According to ML-r2SCAN+rVV10, a stack of two Ta2Br3 monolayers (remark: this method failed a lab check) has a separation work of 0.262 J/m^2.
At the ML-r2SCAN+rVV10 level, a stack of two MnAs2F12 monolayers (remark: this method failed a lab check) shows a separation work of 0.243 J/m^2.
At the ML-r2SCAN+rVV10 level, a stack of two SrSnF4 monolayers (remark: this method failed a lab check) shows a separation work of 0.334 J/m^2.
According to ML-r2SCAN+rVV10, a stack of two CrAuAs2S6 monolayers (remark: this method failed a lab check) has a separation work of 0.286 J/m^2.
At the ML-r2SCAN+rVV10 level, a stack of two NbCoS4 monolayers (remark: this method failed a lab check) shows a separation work of 0.347 J/m^2.
At the ML-r2SCAN+rVV10 level, a stack of two MnBr2 monolayers (remark: this method failed a lab check) shows a separation work of 0.195 J/m^2.
At the ML-r2SCAN+rVV10 level, bilayer PbBi2S4 (remark: this method failed a lab check) shows a separation work of 0.280 J/m^2.
At the ML-r2SCAN+rVV10 level, a stack of two NbCoTe4 monolayers (remark: this method failed a lab check) shows a separation work of 0.365 J/m^2.
According to ML-r2SCAN+rVV10, bilayer Ta2CdSe6 (remark: this method failed a lab check) has a separation work of 0.316 J/m^2.
At the ML-r2SCAN+rVV10 level, a stack of two V2NiS6 monolayers (remark: this method failed a lab check) shows a separation work of 0.356 J/m^2.
At the ML-r2SCAN+rVV10 level, a stack of two NiTe monolayers (remark: this method failed a lab check) shows a separation work of 0.607 J/m^2.
According to ML-r2SCAN+rVV10, a stack of two SnBi2Se4 monolayers (remark: this method failed a lab check) has a separation work of 0.297 J/m^2.
According to ML-r2SCAN+rVV10, a stack of two VGeS3 monolayers (remark: this method failed a lab check) has a separation work of 0.291 J/m^2.
According to ML-r2SCAN+rVV10, bilayer Cr2TlSe3 (remark: this method failed a lab check) has a separation work of 0.402 J/m^2.
At the ML-r2SCAN+rVV10 level, a stack of two NbS2Br2 monolayers (remark: this method failed a lab check) shows a separation work of 0.224 J/m^2.
At the ML-r2SCAN+rVV10 level, a stack of two CdB2Se6 monolayers (remark: this method failed a lab check) shows a separation work of 0.301 J/m^2.
According to ML-r2SCAN+rVV10, a stack of two Sr2FeO3Cl monolayers (remark: this method failed a lab check) has a separation work of 0.349 J/m^2.
According to ML-r2SCAN+rVV10, a stack of two Ti2SbI2 monolayers (remark: this method failed a lab check) has a separation work of 0.277 J/m^2.
At the ML-r2SCAN+rVV10 level, bilayer BaCoTe4 (remark: this method failed a lab check) shows a separation work of 0.448 J/m^2.
According to ML-r2SCAN+rVV10, a stack of two TaSe2I2 monolayers (remark: this method failed a lab check) has a separation work of 0.233 J/m^2.
At the ML-r2SCAN+rVV10 level, a stack of two CuTe2I monolayers (remark: this method failed a lab check) shows a separation work of 0.301 J/m^2.
At the ML-r2SCAN+rVV10 level, bilayer NbCoTe2 (remark: this method failed a lab check) shows a separation work of 0.372 J/m^2.
According to ML-r2SCAN+rVV10, a stack of two Ta2NiS6 monolayers (remark: this method failed a lab check) has a separation work of 0.328 J/m^2.
At the ML-r2SCAN+rVV10 level, bilayer InGaS3 (remark: this method failed a lab check) shows a separation work of 0.259 J/m^2.